monoclinic KH3GaTa3O12 in P2_1/m was studied in ML-DFT-PBEsol, where its shear elastic modulus equals 41 GPa. Within ML-PBEsol with spin–orbit coupling, orthorhombic PdAl2 in Immm is found to have an electron-phonon resistivity at 300 K of 9 μΩ cm. Within ML-DD-r2SCANH with spin-orbit coupling, rhombohedral ordered Ba0.5Sr0.5RuO4 in R-3 is found to have a predicted bandgap energy of 3.7 eV. Within an ML model of a dielectric-dependent hybrid with spin–orbit coupling, SrxPb1−xZrO3 (x = 0.5)/KNbO3 (substrate: Sr0.5Pb0.5SnO3(001)) (remark: this method failed a lab check) is found to have an electron barrier from Sr0.5Pb0.5ZrO3 into KNbO3 of -2.1 eV. Within ML-r2SCAN and r2SCAN+rVV10, triclinic K4Na2Zn4Ga2As9 in P-1 is found to have an electronic contribution to the dielectric constant of 9. Within ML-DFT-HSE06, LiTa3Ir4Sb4 in I-42m is found to have an electronic contribution to the dielectric constant of 15. Within ML-DFT-r2SCAN, amorphous Al0.6Si0.4O1.7 (remark: a learned potential made the glass) is found to have a formation energy per atom of -3.0 eV atom⁻¹. hexagonal Li9Ge2I6Br7 in P6_3/mmc was studied in ML-r2SCAN+rVV10, where its predicted bandgap energy equals 2.7 eV. GeAg in P-1 was studied in ML-DFT-r2SCAN, where its B0 equals 69 GPa. Within ML-HSE06 with spin–orbit coupling, Hg0.25Zn0.75Se/Al0.25Ga0.75As on InP(110) (remark: this method failed a lab check) is found to have an electron barrier from Hg0.25Zn0.75Se into Al0.25Ga0.75As of 0.2 eV. the CuZn(110)/1L-PtSe2 junction was studied in ML-r2SCAN+rVV10 with HSE06 band edges (remark: this method failed a lab check), where its barrier height ΦBn equals 0.9 eV. Ag(100)/Bi2Se3(0001) was studied in ML-r2SCAN+rVV10 (remark: this method failed a lab check), where its ideal work of separation (W_sep) equals 0.8 J/m2. Within ML-DFT-r2SCAN, amorphous Ni0.69Ta0.31 (remark: a learned potential made the glass; the modulus is about 15% above a fully relaxed glass's) is found to have an elastic modulus of 148 GPa. tetragonal Sr3Mn4Zn3GaAu4 in P4/mmm was studied in ML-DFT-r2SCAN, where its B0 equals 61 GPa. Within ML-DFT-r2SCAN, amorphous H-C-Si (33 at.% C and 16 at.% Si, balance H, 2.321 g/cm3) (remark: a learned potential made the glass) is found to have a zero-frequency dielectric constant of 6.3. The (001) surface of CaSeO3 in Pnma was studied in ML-r2SCAN+rVV10, where its specific surface energy equals 0.5 J/m2.